According to ML-r²SCAN, one nitrogen and one vanadium atom with their lattice sites swapped in Be2VN3 (space group Cmc21) (charge: 0) has an energy required to interchange two atoms on nearby lattice sites of 8.36 eV.
At the ML-r2SCAN+rVV10 with HSE06 band edges level, a W2B(001)/AgScSe2(10-10) Schottky contact, coincidence cell 2 (remark: this method failed a lab check) shows a ΦBn of 0.57 eV.